These calculated values have been blurred a little, so none is exact.

Applied to Ge on the Al site (Ge_Al) in AlN, approximate hybrid DFT (HSE06) gives the charge-state transition level (-1/+1) referenced to the VBM as 4.82 eV.
The approximate r²SCAN (VASP, unrelaxed, k points: 2, spin orbit: False) prediction for the E_seg relative to the bulk of Sn substituting for Si in plane 4 (site 1, 4 Si neighbors) at the a-Mo0.33Si0.67/Si interface, sample 2 is about 0.2 eV.
Method: approximate PBE0; property: complex binding energy (Ca_Al^{-1} + Va_N^{+1} -> (Ca_Al–Va_N)^{0}, > 0 is attractive); structure: the Ca-vacancy pair (Ca_Al–Va_N) in AlN; value: 1.66 eV.
With approximate hybrid DFT (HSE06), the complex binding energy (neutral pair from neutral constituents, > 0 is attractive) for the C-F pair (C_Ga–F_N) in GaN is 1.7 eV.
The approximate DFT (r2SCAN) data give the E_mig along [1 0 1] for Ta migration by the interstitial mechanism in ZrO2 (P21/c, monoclinic, charge +2, unpaired electrons: 1) as 3.0 eV.
